Surrogate-model predictions

monoclinic HfO2, B on Hf's site next to Sc on Hf's site
functional: ML-estimated HSE06
remark: shallow levels aren't counted
depth of the -2/-3 level below the CBM: 0.29 eV

zinc-blende ZnS in F-43m, Ca_Zn-V_Zn pair
functional: ML-HSE06
remark: shallow levels aren't counted
charge transition level (+1/0) below the conduction band minimum: 3.2 eV

zinc-blende GaP, Cd on the Ga site paired with Sr replacing a Ga atom
functional: ML-estimated HSE06
remark: shallow levels aren't counted
+1/0 thermodynamic level below the CBM: 2.22 eV

Hf0.5Zr0.5O2 in hafnia's polar orthorhombic form, with Hf and Zr in alternate (001) planes, As_Zr substitutional defect immediately neighbouring a single N interstitial
functional: surrogate HSE06
remark: shallow levels aren't counted
E_C − ε(+3/+2): 3.86 eV

Cu2O in Pn-3m, substitutional Mo on the Cu site and a single Ga atom replacing Cu side by side
functional: surrogate HSE06
remark: shallow levels aren't counted
transition level below conduction band (+3/+2): 1.88 eV

α-Al2O3, Co_i defect paired with a single Fe atom replacing Al at nearest-neighbour distance
functional: ML-HSE06
remark: shallow levels aren't counted
+2/+1 thermodynamic level below the CBM: 5.3 eV

zinc-blende CdTe, complex of substitutional fluorine on the tellurium sublattice and interstitial oxygen
functional: ML-estimated HSE06
remark: shallow levels aren't counted
CBM-referenced depth of ε(+1/-1): 0.1 eV

bixbyite Sc2O3, complex of Mo at a Sc site and an extra, interstitial H atom
functional: ML-predicted HSE06
remark: shallow levels aren't counted
0/-1 level below the conduction band minimum: 1.05 eV

cubic BAs in F-43m, nearest-neighbor pair of tungsten at a boron site and gallium on the boron site
functional: ML-predicted HSE06
remark: shallow levels aren't counted
E_C − ε(+3/+2): 1.58 eV

InGaZnO4 in P2/m, Zn on Ga's site next to a vacancy of Zn, an ordered alloy
functional: estimated HSE06
remark: shallow levels aren't counted
charge transition level (-2/-3) below the conduction band minimum: 1.31 eV

α-quartz SiO2 in P3221, F_O substitutional defect and Zn on the Si sublattice side by side
functional: estimated HSE06
remark: shallow levels aren't counted
+1/0 level below the conduction band minimum: 7.16 eV

bixbyite In2O3, Ga atom occupying an In site next to interstitial Co
functional: estimated HSE06
remark: shallow levels aren't counted
depth of the +2/+1 level below the CBM: 0.57 eV

wurtzite AlN, complex of interstitial Fe and a Li_i interstitial
functional: ML-estimated HSE06
remark: shallow levels aren't counted
+1/-1 transition level relative to the CBM (downward): 0.34 eV

diamond cubic Si, S on the Si sublattice with a single Na interstitial as its nearest neighbour
functional: ML-predicted HSE06
remark: shallow levels aren't counted
energy of the +1/0 transition below the conduction band bottom: 0.1 eV

4H-SiC, Sc on Si's site next to interstitial Ni
functional: surrogate HSE06
remark: shallow levels aren't counted
CBM-referenced depth of ε(+1/0): 2.45 eV